Properties predicted by machine learning for known or invented materials:

La8Th6CuGeC9 (P4/nmm) | ML-r2SCAN meta-GGA | bulk modulus 81 GPa
Ra2GdReO6 (Fm-3m) | ML-r2SCAN meta-GGA | plasma frequency 1.82 eV
vanadium (V) (P6$_{3}$/mmc), dilute solid solution of platinum | ML-r2SCAN meta-GGA | heat of solution from its element -1.97 eV
SrCoNpO$_{5}$ (P2), evaluated at temperature T = 300 K | ML-r2SCAN+U | isotopically pure lattice thermal conductivity 3.18 W/(m K)
Rb8CrNi7I8O48 (P312), Rb and I on each other's sites, charge: 0 | ML-r2SCAN+U | energy to exchange two nearby atoms 4.85 eV
Ti2Al (I4/mcm) | ML-r2SCAN meta-GGA | shear modulus 56 GPa
Tm$_{2}$GeTe$_{4}$ (C2/m), (131)-oriented surface, from the bulk band edges | ML-HSE06 hybrid DFT (remark: 4f levels left out) | ionization potential 5.06 eV
La$_{3}$N$_{4}$H$_{3}$ (P2/m), (101)-oriented surface | ML-r2SCAN meta-GGA | ionization potential 3.30 eV
Al$_{2}$Si$_{3}$Bi$_{3}$Ir$_{4}$Ru$_{4}$ (R$\bar{3}$m), (01$\bar{1}$2)-oriented surface | ML-r2SCAN meta-GGA | work function 4.52 eV
ZrSi$_{2}$ contact on ZnO(0001) | ML-r2SCAN with HSE06 band edges (remark: this method failed a lab check) | electron barrier -0.80 eV
Mo$_{2}$S$_{3}$ contact on c-BN(001) | ML-r2SCAN meta-GGA | interface energy 3.99 J/m²
YAl (Pm-3m) | ML-r2SCAN meta-GGA (remark: without LO-TO splitting) | top optical phonon 228 cm⁻¹